According to ML-r2SCAN+U, C₂EuNiO₆ in #148 has a formation enthalpy of -1.98 eV atom⁻¹.
At the ML-r2SCAN+rVV10 level, amorphous arsenic-tellurium-selenium-sulfur (29 at.% As, 20 at.% Te, 30 at.% Se and 21 at.% S) (remark: a learned potential made the glass) shows a mass density of 4.34 g/cm³.
According to ML-r2SCAN with HSE06 band edges, Pdᵢ in O₃PdTm in #12 (in the growth regime where the defect forms most readily) (remark: further charges may be stable) has a formation energy with the Fermi level at midgap of 3.41 eV.
According to ML-r2SCAN, GeRh₂Sr₂ in #15 has an incompressibility of 71 GPa.
According to ML-r2SCAN+rVV10, a (100)-oriented surface of Cs₂O₂Zn in #72 has a surface energy per unit area of 0.31 J/m².
According to ML-r2SCAN, V_Cu× in Cu₂HfNi₉ in #123 (Cu-rich chemical potentials) has a ΔEf of 1.50 eV.
According to ML-r2SCAN+rVV10, ordered K₀.₅Na₀.₅CBr₄ in #12 has an effective mass of electrons of 1.59 m0.
According to ML-r2SCAN+rVV10, RuS₂(100) covered by CuGaS₂(110) (remark: this method failed a lab check) has a work of separation (WoS) of 1.03 J/m².
According to ML-r2SCAN, a (001)-oriented surface of KO₂Y in #141 has a VBM depth below vacuum of 3.43 eV.
At the ML-r2SCAN+rVV10 level, S₆Sb₃Sm in #11 shows a hole effective mass of 1.20 m0.
According to ML-HSE06, a (100)-oriented surface of neodymium pyrosilicate (Nd₂Si₂O₇) in #92 (from the bulk band edges) (remark: 4f levels left out) has a VBM depth below vacuum of 7.95 eV.
According to ML-DD-RSH-CAM, S_F in potassium magnesium trifluoride (KMgF₃) in #221 (remark: further charges may be stable) has a charge-state transition level (0/-1) referenced to the VBM of 7.88 eV.
At the ML-r2SCAN level, Mg3Zr9B2N10 in P-3m1 shows a bulk resistivity at room temperature of 37.6 micro-ohm cm.
According to ML-r2SCAN, the YIr₂/ZnO(0001̄) contact has an interface energy of -2.48 J/m².
At the ML-r2SCAN+rVV10 level, the single-layer ZrSe₂/Ni(100) interface shows an unrelaxed work of separation W_sep of 1.55 J/m².
According to ML-r2SCAN+rVV10 with HSE06 band edges, the single-layer SnSe/Ag(100) interface (remark: this method failed a lab check) has an n-SBH of 0.58 eV.